Machine-learning estimates, not calculations

crystal & method & remark & result \\
\hline
HfB$_2$ (0001)/Pd (100) interface & estimated r²SCAN+rVV10 & - & work of separation (WoS) 6 J/m² \\
Pt$_2$Si$_3$ (0001)/NiGe (011) interface & estimated r²SCAN+rVV10 & - & work of separation (WoS) 2.1 J/m² \\
Sb (0001)/Nb$_3$Pt (111) interface & estimated r²SCAN+rVV10 & - & work of separation (WoS) 2.7 J/m² \\
TiB (001)/Co$_2$Si (001) interface & estimated r²SCAN+rVV10 & - & work of separation (WoS) 4.7 J/m² \\
P-6m2 MoP(0001) on Pbam Ca2SnO4(010) & estimated r²SCAN+rVV10 & this method failed a lab check: work of separation & work of separation (WoS) 3.7 J/m² \\
YB$_6$ (111)/CaF$_2$ (111) interface & estimated r²SCAN+rVV10 & this method failed a lab check: work of separation & work of separation (WoS) 0.8 J/m² \\
P-6m2 NbN(10-11) on P63/mmc Mg(0001) & estimated r²SCAN+rVV10 & - & work of separation (WoS) 2.3 J/m² \\
Pmmn Cu3Al(021) on P63/mmc NbSe2(0001) & estimated r²SCAN+rVV10 & - & work of separation (WoS) 1.2 J/m² \\
R-3m NaYS2(10-14) on Im-3 IrP3(100) & estimated r²SCAN+rVV10 & - & work of separation (WoS) 0.7 J/m² \\
Pt (001) in contact with corundum-structured In$_2$O$_3$ (01$\bar{1}$2) & estimated r²SCAN+rVV10 & this method failed a lab check: a work of adhesion's change between two substrates & interfacial cleavage energy 2.2 J/m² \\
Im-3m Mo(111) on Fm-3m Al(110) & estimated r²SCAN+rVV10 & - & work of separation (WoS) 4.5 J/m² \\
Pt$_2$Ge$_3$ (100)/SiC (110) (F$\bar{4}$3m) interface & estimated r²SCAN+rVV10 & this method failed a lab check: work of separation & work of separation (WoS) 2.6 J/m² \\
NbAs (101)/Ti$_2$AlN (0001) interface & estimated r²SCAN+rVV10 & - & work of separation (WoS) 3.9 J/m² \\
ThN (100)/CaAg (001) interface & estimated r²SCAN+rVV10 & - & work of separation (WoS) 1.3 J/m² \\
Sn$_2$S$_3$ (001)/BaSi$_2$O$_5$ (100) interface & estimated r²SCAN+rVV10 & - & work of separation (WoS) 0.3 J/m² \\
P4/nmm InBi(001) on I-4 ZnAl2Se4(001) & estimated r²SCAN+rVV10 & this method failed a lab check: work of separation & work of separation (WoS) 0.4 J/m² \\
TiAl(101) on LaGaO3(120) (orthorhombic perovskite structure) & estimated r²SCAN+rVV10 & this method failed a lab check: a work of adhesion's change between two substrates & interfacial cleavage energy 2.1 J/m² \\
ZrIr$_3$ (111)/monoclinic MoO$_2$ (010) interface & estimated r²SCAN+rVV10 & - & work of separation (WoS) 2.9 J/m² \\
NdMg$_2$ (110)/AlInAs$_2$ (100) [zincblende (110)] interface & estimated r²SCAN+rVV10 & this method failed a lab check: work of separation & work of separation (WoS) 1.9 J/m² \\
NiSb$_2$ (010)/CuSe$_2$ (001) interface & estimated r²SCAN+rVV10 & - & work of separation (WoS) 0.8 J/m² \\
Fd-3m Si(110) on Cmc21 K2Se3(100) & estimated r²SCAN+rVV10 & - & work of separation (WoS) 1.1 J/m² \\
IrGe$_4$ (10$\bar{1}$1)/InTe (100) interface & estimated r²SCAN+rVV10 & - & work of separation (WoS) 0.9 J/m² \\
Pm-3m LiTl(110) on P212121 ZnO2H2(001) & estimated r²SCAN+rVV10 & this method failed a lab check: work of separation & work of separation (WoS) 1.3 J/m² \\
RuIn$_3$ (001)/cubic C (100) interface & estimated r²SCAN+rVV10 & - & work of separation (WoS) 1.8 J/m² \\
Fm-3m Al(100) on P63/mmc Ti3Al(20-21) & estimated r²SCAN+rVV10 & - & work of separation (WoS) 3.6 J/m² \\
Ir (111)/tetragonal BaTiO$_3$ (100) interface & estimated r²SCAN+rVV10 & this method failed a lab check: work of separation & work of separation (WoS) 1.6 J/m² \\
Ag (001) in contact with Pd$_2$Si (10$\bar{1}$1) & estimated r²SCAN+rVV10 & this method has passed no lab check, and failed one on pairs that react & interfacial cleavage energy 2.1 J/m² \\
TaB$_2$ (10$\bar{1}$1)/SrGa$_4$ (101) interface & estimated r²SCAN+rVV10 & - & work of separation (WoS) 2 J/m² \\
Mo$_5$Ge$_3$ (110)/Ni$_3$Si (110) interface & estimated r²SCAN+rVV10 & - & work of separation (WoS) 4.8 J/m² \\
CoSi (111)/Mg$_2$SiO$_4$ (101) interface & estimated r²SCAN+rVV10 & this method failed a lab check: work of separation & work of separation (WoS) 1.6 J/m² \\
NiB (111)/ZnTe (110) interface & estimated r²SCAN+rVV10 & this method failed a lab check: work of separation & work of separation (WoS) 0.8 J/m² \\
Rh (111) in contact with B-ended VB$_2$ (0001) & estimated r²SCAN+rVV10 & this method has passed no lab check, and failed one on pairs that react & interfacial cleavage energy 5 J/m² \\